Estimates, from a fitted model

For each compound: ML-estimated a-axis lattice constant [Å]; ML-estimated thermal conductivity [W/(m K)]
EuC4In11.88Mg0.12 [Im-3]: 10.12 2.18
Rb4P6SeO12 [R-3]: 11.30 1.43
Ni2SrNaF7 [Fd-3m]: 8.00 1.99
YP2 [P6/mmm]: 5.873 4.63
Ga0.1In1.9Sr [P63/mmc]: 5.380 1.64
CuHf5Sb3 [P63/mcm]: 8.11 9.6
Cs3H5Pd [P4/mbm]: 8.03 1.46
MgCuSmAs2 [P-3m1]: 4.220 2.71
Nb4SrO11 [R3]: 6.94 2.02
KFeC2 [P42/mmc]: 4.737 8.4
PtLi2As [F-43m]: 6.045 18.4
Zr2Al0.52Ag0.48C [P63/mmc]: 3.328 16.1
Hf2Cs3I9 [P63/mmc]: 8.82 0.374
GdAgSn [P-62m]: 5.862 1.99
LuCl [Pm-3m]: 3.770 7.7
La1.4Sr1.1Ba0.1Ca0.4Mn2O7 [I4/mmm]: 3.994 4.54
Ag2KSb [Fm-3m]: 7.05 5.2
B0.98Zn0.02N [P63/mmc]: 2.942 198
Au2SnNi [Fm-3m]: 5.911 33.7
Ce0.91Eu0.09O1.925 [Fm-3m]: 5.874 7.7
LiSrCo2F7 [Fd-3m]: 7.90 1.77
Cs2CuBr2.1Cl1.9 [I4/mmm]: 5.896 0.71
Pd7In16Zr6 [Fm-3m]: 9.26 11.9
Ce2Mn3Si5 [P4/mnc]: 7.61 3.57
NiRhCsF6 [Fd-3m]: 10.30 1.59
Fe12Ba2P7 [P-6]: 8.09 2.79
Hf6CoP1.4Sb0.6 [P-62m]: 7.45 12.9
AgMg3H7 [P63/mmc]: 4.793 3.61
Ir0.66Re0.34 [P63/mmc]: 2.848 63
Mn0.6175Ni0.0325Ge1.07Bi1.99Te5 [P-3m1]: 4.317 0.83
AgBa10P7O28 [R3c]: 10.84 1.61
Fe3GePd4 [R32]: 5.191 17.3